Estimates, from a fitted model

For each compound: ML-estimated bulk modulus [GPa]; ML-estimated atomic volume [Å³]
Ba₀.₀₁Zr₀.₉₉O₂ is 170 11.57
BaCaO₅Sc₂ is 120 14.01
Cu₂O₄Si is 100 10.56
BiH₃S₃ is 17 17.62
cubic InLiO₈Sc₄ (No. 216) is 160 12.04
Li4MgPt2I14 is 17 32.8
MnNiP is 130 12.00
tetragonal YbAl₃.₄Si₀.₆ (No. 127) is 76 19.33